| Compound | Method | Remark | Elastic modulus (E) [GPa] |
|---|---|---|---|
| a-Sb0.05Se0.89S0.06 | ML-r2SCAN+rVV10 | a learned potential made the glass | 12.0 |
| a-Sn0.09Ge0.13P0.42Se0.36 | ML-r2SCAN+rVV10 | a learned potential made the glass | 27.1 |
| amorphous Lu73Ti15Si8Co4 oxide | ML-r2SCAN+rVV10 | a learned potential made the glass | 117 |
| a-Ge0.3Se0.15S0.55 | ML-r2SCAN+rVV10 | a learned potential made the glass | 13.5 |
| a-Ga–Se (10 at.% Ga and 90 at.% Se) | ML-r2SCAN+rVV10 | a learned potential made the glass | 14.5 |
| amorphous Fe0.85Y0.09W0.06 alloy | ML-r2SCAN | a learned potential made the glass; the modulus is about 15% above a fully relaxed glass's | 120 |
| a-Ta0.53Zr0.47O2.265 | ML-r2SCAN+rVV10 | a learned potential made the glass | 112 |
| amorphous Y62H20Ni10O8 at 1.943 g/cm³ | ML-r2SCAN+rVV10 | a learned potential made the glass | 52.2 |
| amorphous Mg41Sn36Zr17Zn6 oxide | ML-r2SCAN+rVV10 | a learned potential made the glass | 130 |
| amorphous Ti0.78Al0.22 alloy | ML-r2SCAN | a learned potential made the glass; the modulus is about 15% above a fully relaxed glass's | 107 |
| a-C–S (25 at.% C and 75 at.% S, 2.414 g/cm3) | ML-r2SCAN+rVV10 | a learned potential made the glass | 30.4 |
| amorphous silicon aluminum oxynitride (Al/(Si+Al) = 0.3, N/(N+O) = 0.1) | ML-r2SCAN+rVV10 | a learned potential made the glass | 95 |
| a-Ca0.73Zr0.21N0.06 | ML-r2SCAN | a learned potential made the glass; the modulus is about 15% above a fully relaxed glass's | 21.6 |
| a-Hf0.48Sc0.25Al0.17La0.1O1.74 | ML-r2SCAN+rVV10 | a learned potential made the glass | 135 |
| amorphous In70Zn14Sc12Si4 oxide | ML-r2SCAN+rVV10 | a learned potential made the glass | 107 |
| a-Al0.46Te0.4Zr0.14O1.77 | ML-r2SCAN+rVV10 | a learned potential made the glass | 81 |